Output of a DFT surrogate for materials that may not exist (not first-principles results)

[ML-r2SCAN+rVV10] Tl₃ErSe₃ [R3̄, no. 148], neutral missing Tl atom (VTl), Tl-rich chemical potentials: defect formation energy = 0.99 eV
[ML-DFT (r2SCAN)] Mo₃FeB₃ [Cmcm, no. 63], neutral missing Mo atom (VMo), Mo-rich chemical potentials: defect formation energy = 2.78 eV
[ML-DFT (r2SCAN)] Sr₅Ge₂N₆ [C2/c, no. 15], neutral missing N atom (VN), N-rich chemical potentials: defect formation energy = 1.70 eV
[ML-r2SCAN+U] Ca₅Y₃Ti₂V₂Co₃O₂₀ [Ibam, no. 72], neutral missing O atom (Va_O), O-rich chemical potentials: defect formation energy = 5.34 eV
[ML-DFT (r2SCAN)] Cu₃Ga₃Te₄As₂ [C2, no. 5], neutral missing Cu atom (VCu), Cu-rich chemical potentials: defect formation energy = 0.43 eV
[ML-DFT (r2SCAN)] La4Ag2O [I4/mmm], neutral O vacancy, O-rich: defect formation energy = 6.34 eV
[ML-r2SCANh] ZnGaAsS [R3m, no. 160], neutral missing S atom (VS), S-rich chemical potentials: defect formation energy = 4.03 eV
[ML-DFT (r2SCAN)] Al₂Ti₂GeSi [P4mm, no. 99], neutral missing Ti atom (VTi), Ti-rich chemical potentials: defect formation energy = 2.87 eV
[ML-DFT (r2SCAN)] Ti₆IrPt [Pm3̄, no. 200], neutral missing Ti atom (VTi), Ti-rich chemical potentials: defect formation energy = 2.30 eV
[ML-r2SCAN+rVV10] Ag₃TeS₃ [P2₁/m, no. 11], neutral missing S atom (VS), S-rich chemical potentials: defect formation energy = 0.66 eV
[ML-r2SCAN+rVV10] CH₃NdO₇S [P4₁, no. 76], neutral missing O atom (VO), O-rich chemical potentials: defect formation energy = 2.91 eV
[ML-hybrid DFT (HSE06)] InLuO3 [P63/mmc], neutral O vacancy, O-rich: defect formation energy = 4.40 eV